Estimates from a network trained on simulations for possibly hypothetical materials (not simulated directly).

With ML-PBEsol+U, we obtain for LiEuAsSe4 (P212121) (remark: without LO-TO splitting) a highest-frequency Γ mode without LO–TO splitting of 337 cm^-1.